Rough figures, taken from calculations and perturbed at random.

Within approximate r2SCAN meta-GGA, the E_seg (from bulk Ge) for Sn_Ge or Sn_Si at the Ge/Si(110) interface (2D concentration of 0.8×10¹⁴ atoms per cm²) comes to about -0.04 eV.
In the approximate r2SCAN meta-GGA description of an interstitial F atom at the GaP-on-Si(001) interface (2D concentration of 0.84×10¹⁴ atoms per cm²), the E_seg (from bulk Si) is about -0.5 eV.
Evaluating the interfacial segregation energy relative to bulk GaAs for H as an interstitial at the interface of In0.25Ga0.75As on GaAs(001) (1.56×10¹⁴ per cm²) with approximate HSE06 hybrid DFT gives about -0.16 eV.
The approximate r2SCAN meta-GGA interfacial segregation energy relative to bulk Al0.25Ga0.75N for Sb_N at the Al0.25Ga0.75N/GaN(0001) interface (2D concentration of 2.85×10¹⁴ atoms per cm²) is about -0.4 eV.
Approximate r2SCAN meta-GGA interfacial segregation energy relative to bulk Si0.75Ge0.25 for Bi incorporated on Ge or Si sites at the boundary between the Si0.75Ge0.25 layer and the underlying Si(110) (2D concentration of 0.6×10¹⁴ atoms per cm²) (remark: the alloy is an ordered stand-in): about 0.04 eV.
With the approximate r2SCAN meta-GGA functional, the interfacial segregation energy relative to bulk In0.5Al0.5P for Zn substituting for Al, Ga or In at the In0.5Al0.5P/In0.5Ga0.5P(001) interface (2D concentration of 0.78×10¹⁴ atoms per cm²) works out to about -0.17 eV.
For the E_seg (from bulk Si) for Br as an interstitial at the interface of Si0.75Ge0.25 on Si(001) (1.69×10¹⁴ per cm²) (remark: the alloy is an ordered stand-in), the approximate HSE06 hybrid DFT value is about -0.10 eV.
Note that the approximate HSE06 hybrid DFT interfacial segregation energy relative to bulk In0.5Ga0.5As for O incorporated on As or P sites at the In0.5Ga0.5As/InP(001) heterojunction interface (2D concentration of 1.43×10¹⁴ atoms per cm²) is about -0.23 eV.
